Approximate values from a learned model for real and hypothetical materials (not first-principles results).

At the ML-r2SCAN level, Cu2ZnGeSe2S2 in C2 shows a shear modulus of 33 GPa.
According to ML-r2SCAN+rVV10, the cubic BaO(100)/bixbyite Lu₂O₃(110) interface (remark: this method failed a lab check) has a work of separation of 1.3 J/m².